ML estimates (not simulated directly):

[ML-DD-r²SCANH with spin-orbit coupling] BeAl2SiN4 (space group #121): estimated band gap = 5.6 eV
[ML-DD-r²SCANH with spin-orbit coupling] Ba2YInO5 (space group #36): estimated band gap = 4.9 eV
[ML-HSE06] Cs4Ag2VPSe8 (space group #2): estimated band gap = 2.1 eV
[ML-HSE06] CaP2N4 (space group P21): estimated band gap = 5.3 eV
[ML-HSE06] K3LaBi2Te6 (space group #12): estimated band gap = 2.3 eV
[ML-HSE06] Ga14AlWO24 (space group #1): estimated band gap = 0.8 eV
[ML-HSE06] K2CuVSe2Te2 (space group #15): estimated band gap = 1.4 eV
[ML-HSE06] C8H8ClNO6 (space group #2): estimated band gap = 3.9 eV
[ML-HSE06] RbCd4As3 (space group #123): estimated band gap = 0.6 eV
[ML-DD-r²SCANH with spin-orbit coupling] PbPuTiO6 (space group #163): estimated band gap = 2.5 eV
[ML-HSE06] Bi3Se4 (space group Cmmm): estimated band gap = 0.0 eV
[ML-HSE06] MnPdPO6 (space group #163): estimated band gap = 0.1 eV
[ML-HSE06] CaLa2GeO6 (space group #148): estimated band gap = 6.2 eV
[ML-HSE06] Ba3GeO (space group #164): estimated band gap = 0.4 eV
[ML-HSE06] La3HGeS7 (space group #173): estimated band gap = 3.0 eV
[ML-HSE06] La3Zn4In2 (space group #12): estimated band gap = 0.0 eV